{"formula": "Gd3S4", "sg": "I4/mmm, No. 139", "xc": "ML-r2SCAN+rVV10", "shear modulus [GPa]": 42.3}